film of In(101) on thortveitite-structured Sc₂Si₂O₇(111)
functional: ML-r²SCAN+rVV10
remark: this method failed a lab check
work of separation: 0.43 J/m²

BiLaO3 (R3m)
functional: ML-r²SCAN
hole mass: 2.83 m_e

AlGaS3 (Cmc21), S on Ga's site
functional: ML-HSE
remark: further charges may be stable
transition level above valence band (+1/0): 1.13 eV

CuSe₂/6H-SiC(0001) metal-semiconductor junction
functional: ML-r²SCAN
interface energy: 1.19 J/m²

Fe₂Th₂I (P6₃/mmc)
functional: ML-r²SCAN
phonon-limited resistivity at 300 K: 92 μΩ cm

Al₂Se₃ (Pnma), Hᵢ, in the growth that favours it most
functional: ML-r²SCAN with HSE06 band edges
remark: further charges may be stable
formation energy with Fermi level in mid gap: 1.49 eV

ZrU₂N₃ (I4/mmm)
functional: ML-r²SCAN, quasi-harmonic to first order
mean linear thermal expansion at 300 K by r2SCAN: 6.6 10⁻⁶/K

Im-3m Fe(100) on P3121 AlPO4(0001)
functional: ML-r²SCAN+rVV10 with HSE06 band edges
remark: this method failed a lab check
electron barrier: 2.89 eV